Estimates for ideal, clean interfaces

crystal & method & remark & work of separation [J/m²] \\
\hline
platinum(001) on a barium tungstate (101) (scheelite structure) substrate & estimated r2SCAN+rVV10 & this method failed a lab check: a work of adhesion's change between two substrates & 0.71 \\